Machine-learning estimates, not calculations

formula	case	method	E_bind for neutral pair from neutral constituents (energy cost of separating the pair) [eV]
m-HfO₂	B_Hf–Ta_Hf complex	ML-estimated HSE06	4.09